Estimated by a model fitted to DFT

crystal & case & functional & energy lowering upon pairing, W_Hf(-1) + W_Hf(-1) → W_Hf–W_Hf(-2) [eV] \\
\hline
ferroelectric orthorhombic HfO2 & W on Hf's site next to W on Hf's site & ML-predicted HSE06 & 0.36 \\